Estimates, from a fitted model

Columns: ML-estimated band gap [eV]; ML-estimated modulus of elasticity [GPa]
LiHoSe₂: 2.8 68
Sr₁.₈₄Ca₀.₁₆MgB₂O₆: 7.1 140
NaGeB₃O₇: 5.5 90
Bi₂Se₁.₈O₁.₂: 0.63 67
MgSi₅O₆: 3.4 120
C0.25Ti0.75H4N2O: 3.7 33
Sb₂Te₂.₉₇Se₀.₀₃ (R3̄m, #166): 0.25 47
Cs₆Ho₂₁Se₃₄F: 1.8 58
KI3: 1.7 10
K0.74Cs0.26Ag2PS4: 2.9 38
Ga₄Bi₃S₁₀: 1.8 51
BaS0.04Se0.96: 3.4 58
Cu₂O₄Se₀.₉₈S₀.₀₂: 2.5 79
Cs₂Ag₂S₅: 2.1 21
Lu1.41Mn1.59IO4: 2.8 90
BiBr₉Cs₃Sb: 2.4 19
AgInS₄Sn: 1.6 59
PdSO: 1.3 57
KIn₃Se₅: 2.1 28
BaZnGeTe₄: 1.1 34
Nd₂S₂.₈Se₀.₂: 2.6 90
Cd₃Hg₂SeO₄ (I4̄m2, #119): 1.3 54
Cs₂TcCl₆: 2.4 18
LaC2Br11: 3.8 12